A fitted model's guesses for materials that may not exist:

With ML-r2SCAN+rVV10, we obtain for monoclinic Pd2TeS6 (space group C2/m) a resistivity times mean free path of 290 ×10⁻¹⁶ Ω m². Calculations on rhombohedral Mg3Rh2In2 (space group R-3m) with ML-r²SCAN yield a resistivity times mean free path of 13 ×10⁻¹⁶ Ω m². Calculations on monoclinic ordered Ba1.5Sr0.5Mn (space group C2/m) with ML-r2SCAN+rVV10 yield a resistivity times mean free path of 60 ×10⁻¹⁶ Ω m². With ML-r²SCAN, we obtain for monoclinic Ba6YGa2 (space group C2/m) a resistivity times mean free path of 63 ×10⁻¹⁶ Ω m². Calculations on tetragonal Sr2V4Ge3Bi (space group P-4m2) with ML-r²SCAN yield a resistivity times mean free path of 38 ×10⁻¹⁶ Ω m². Calculations on rhombohedral La4TeMg2 (space group R-3m) with ML-r²SCAN yield a resistivity times mean free path of 28 ×10⁻¹⁶ Ω m². Calculations on WMoAlB2 (space group Cmcm) with ML-r²SCAN yield a resistivity times mean free path of 15 ×10⁻¹⁶ Ω m². Calculations on hexagonal Ba4SrInZn5 (space group P-6m2) with ML-r²SCAN yield a resistivity times mean free path of 29 ×10⁻¹⁶ Ω m². Calculations on orthorhombic SrMgMn2NbAg (space group Imm2) with ML-r²SCAN yield a resistivity times mean free path of 29 ×10⁻¹⁶ Ω m². Calculations on hexagonal Zr2PtSi3 (space group P6/mmm) with ML-r²SCAN yield a resistivity times mean free path of 31 ×10⁻¹⁶ Ω m². Calculations on hexagonal Ca5Si7 (space group P-62m) with ML-r²SCAN yield a resistivity times mean free path of 34 ×10⁻¹⁶ Ω m². With ML-r²SCAN, we obtain for trigonal CaGa5Ni2B2Ir5 (space group P-3m1) a resistivity times mean free path of 23 ×10⁻¹⁶ Ω m². With ML-r²SCAN, we obtain for cubic WFeRuZn (space group F-43m) a resistivity times mean free path of 25 ×10⁻¹⁶ Ω m². Calculations on orthorhombic BeAl4Cu3Pt8 (space group Pnc2) with ML-r²SCAN yield a resistivity times mean free path of 15 ×10⁻¹⁶ Ω m². With ML-r²SCAN, we obtain for orthorhombic NiPtSi2 (space group Pmn2_1) a resistivity times mean free path of 15 ×10⁻¹⁶ Ω m². With ML-r²SCAN, we obtain for hexagonal TmPdSn (space group P-62m) a resistivity times mean free path of 24 ×10⁻¹⁶ Ω m². Calculations on hexagonal Mg3RhCu2Sb3 (space group P-62m) with ML-r²SCAN yield a resistivity times mean free path of 19 ×10⁻¹⁶ Ω m². Calculations on YbMg2 (space group Fd-3m) with ML-r²SCAN yield a resistivity times mean free path of 15 ×10⁻¹⁶ Ω m². With ML-r²SCAN, we obtain for tetragonal Ru2BiAl (space group P4/mmm) a resistivity times mean free path of 13 ×10⁻¹⁶ Ω m². With ML-r²SCAN, we obtain for Y12HfSi6Se7 (space group R-3) a resistivity times mean free path of 47 ×10⁻¹⁶ Ω m². With ML-r²SCAN, we obtain for rhombohedral La2MnCr9 (space group R-3m) a resistivity times mean free path of 41 ×10⁻¹⁶ Ω m². With ML-r²SCAN, we obtain for hexagonal Hf6NiSb2 (space group P-62m) a resistivity times mean free path of 19 ×10⁻¹⁶ Ω m². With ML-r²SCAN, we obtain for hexagonal ordered MgNiAs0.5P0.5 (space group P-6m2) a resistivity times mean free path of 13 ×10⁻¹⁶ Ω m². With ML-r2SCAN+rVV10, we obtain for Mg2Al3Ge3 (space group Cmm2) a resistivity times mean free path of 22 ×10⁻¹⁶ Ω m². With ML-r²SCAN, we obtain for orthorhombic PdPt4Au2 (space group Cmmm) a resistivity times mean free path of 8 ×10⁻¹⁶ Ω m². Calculations on orthorhombic Mn2AlZnPd14Rh (space group Pmc2_1) with ML-r²SCAN yield a resistivity times mean free path of 15 ×10⁻¹⁶ Ω m². Calculations on Ta3Zn (space group P4/mmm) with ML-r²SCAN yield a resistivity times mean free path of 10 ×10⁻¹⁶ Ω m². With ML-r²SCAN, we obtain for trigonal MgHfMn (space group P-3m1) a resistivity times mean free path of 22 ×10⁻¹⁶ Ω m². Calculations on tetragonal YRh2RuB (space group P4/mmm) with ML-r²SCAN yield a resistivity times mean free path of 12 ×10⁻¹⁶ Ω m². With ML-r²SCAN, we obtain for La3Ni2(CO)2O (space group I4/mmm) a resistivity times mean free path of 26 ×10⁻¹⁶ Ω m². With ML-r²SCAN, we obtain for LaYGe2 (space group Cmcm) a resistivity times mean free path of 27 ×10⁻¹⁶ Ω m². Calculations on BeRh2Sb2 (space group I4/mmm) with ML-r²SCAN yield a resistivity times mean free path of 15 ×10⁻¹⁶ Ω m².